Approximate values: calculated results with some random noise added.

Using approximate PBE0, we find that the (0/3+) charge transition level above the VBM for the N_O-H_i associate in cubic scandium oxide (Ia-3, no. 206) is about 1.9 eV.
According to approximate DFT (r2SCAN), the energy of vacancy formation for Mo migration by the vacancy mechanism in Rh (Fm-3m, fcc, on Rh's site, paired with a vacancy of Rh) equals 2.28 eV.
For the Te-on-As or Te-on-P substitutional defect at the interface of In0.5Al0.5As on (001) InP (1.43×10¹⁴ per cm²), we find the approximate hybrid DFT (HSE06) energy of segregation to the interface from within InP to be about 0.03 eV.
If approximate dielectric-dependent hybrid+SOC is used for the junction between Ca0.5Pb0.5ZrO3 and SrZr0.75Sn0.25O3, coherently strained to (001)-oriented Ca0.5Pb0.5ZrO3 (remark: this method failed a lab check: barrier for electrons), the resulting conduction-band offset (second layer minus the first layer) is about 0.67 eV.
Applied to an orthorhombic Rb2Se3 (010)/cubic aluminum arsenide (100) junction, approximate r²SCAN+rVV10 gives the work of separation as about 0.9 J m-2.
Estimated (+/2+) charge transition level below the CBM for the Si_Ge-Y_Ge associate in alpha-quartz germanium dioxide (P3121, no. 152) (remark: Si_Ge–Y_Ge can rearrange into a lower defect; the host may rearrange around Si_Ge–Y_Ge(+1); the host may rearrange around Si_Ge–Y_Ge(+2)) (approximate hybrid DFT (HSE06)): 4.90 eV.
Our approximate DFT (r2SCAN) estimate of the energy on the Al site in the first atomic layer of Al0.5Ga0.5As relative to the main interface site for Si in place of Al or Ga at the interface of Al0.5Ga0.5As on GaAs(001) (1.56×10¹⁴ per cm²) is about -0.02 eV.
Using approximate DFT (r2SCAN), we find that the maximum saddle-point energy of jumps in which the solute moves for the Fe–vacancy pair moving on the Ga sublattice in gallium arsenide (F-43m, no. 216, zinc-blende, q=-3, unpaired electrons: 5) is about 1.2 eV.
Within approximate hybrid DFT (HSE06), the (0/2+) charge transition level above the VBM for the N_C-F_i associate in 4H-silicon carbide comes to about 0.71 eV.
In the approximate r²SCAN+rVV10 with HSE06 band edges description of MoSeTe/Mo0.75W0.25S2 bilayer (remark: this method failed a lab check: barrier for holes), the valence-band offset (bottom layer minus the top layer) is about -0.6 eV.
If approximate DFT (r2SCAN) is used for the Zr–vacancy pair moving on the Sc sublattice in scandium oxide (Ia-3, no. 206, bixbyite, q=-2), the resulting 3D migration barrier is about 3.1 eV.
The table lists the approximate DFT (r2SCAN) 3D migration barrier for F interstitial migration in tantalum (Im-3m, no. 229, bcc) as about 0.3 eV.
Property: work of separation; system: B-terminated aluminium diboride-type hafnium diboride (0001) covered by silver (111); approximate r²SCAN+rVV10 value: 2.4 J m-2.
